Estimates, from a fitted model

Columns: ML-estimated enthalpy of formation [eV/atom]; ML-estimated volume per atom [Å³/atom]
Rb2HClO: -1.7 23.9
Pb2SeCs2: -0.69 43.1
CsDy2Cl7: -2.6 29.6
Ba4AsPO: -1.7 32.0
potassium tantalum oxide K2TaO6 (No. 225): -1.8 15.30
Si4Au: 0.03 17.50
intermetallic ScAlPt2: -1.1 15.77
silver hydride AgH: 0.19 11.25
YbAsO3: -2.6 13.61
Nd2Be17: -0.16 10.72
Sn1.19Ge0.81O4: -2.0 10.85
ClH2: -0.34 16.70
Mg(OLi)2: -2.5 8.79
intermetallic NbGa1.86Cu0.14: -0.35 15.92
SiGe3F16: -2.8 14.60
LiFH·H2F: -1.6 8.75
hafnium fluoride HfF2: -3.1 12.95
YCaAl2O5Cl: -3.5 13.24
TbBrO: -3.3 20.0
manganese phosphide Mn3P2: -0.56 13.02
tin germanide SnGe4: 0.02 24.6
intermetallic RuMn2: -0.10 13.03
W3N2: -0.25 11.18
Lu(HO)3: -2.1 8.47
KP3O5: -2.2 15.99
PtH: 0.09 8.83
SN2: 0.67 16.83
TlAl5Pb2O12: -2.5 13.24
intermetallic Al3Co: -0.40 14.29
NiP2Ca2S8 (No. 14): -1.1 21.5
N1.6In0.4: 0.55 13.81
Pd2Au3: -0.10 15.98